Surrogate-model predictions

* Fm-3m LaTe(100) on a P63/mmc Mg(0001) substrate: ML-estimated r2SCAN+rVV10 work of separation 0.81 J/m²
* Al3Sc(111) on top of M′-fergusonite-structured YTaO4(010): ML-estimated r2SCAN+rVV10 (remark: this method failed a lab check: a work of adhesion's change between two substrates) work of separation 0.97 J/m²
* P4/mmm BaNb7O9(001) on Cmcm YGe(001): ML-estimated r2SCAN+rVV10 work of separation 1.5 J/m²
* Cmcm ScSi(010) on a C2/m Nb2Se(100) substrate: ML-estimated r2SCAN+rVV10 work of separation 1.84 J/m²
* Im-3m W(100) on Pm-3m TiRu(110): ML-estimated r2SCAN+rVV10 work of separation 5.17 J/m²
* I4/mmm Gd2BiO2(101) on Pbcn Rh2O3(100): ML-estimated r2SCAN+rVV10 (remark: this method failed a lab check: work of separation) work of separation 2.37 J/m²
* P42/nmc Nb4O5(201) on a Pnma SrY2O4(100) substrate: ML-estimated r2SCAN+rVV10 (remark: this method failed a lab check: work of separation) work of separation 0.88 J/m²
* Pm-3m HoRh(110) on a Fm-3m LaBi(100) substrate: ML-estimated r2SCAN+rVV10 work of separation 1.64 J/m²